crystal, symmetry, method, result
In7GaGe12N16(101) surface, P2, ML-RPBE, Ead of C using RPBE 3.22 eV
MgAu2O4(101) surface, I41/amd, ML-RPBE, Ead of H using RPBE -1.17 eV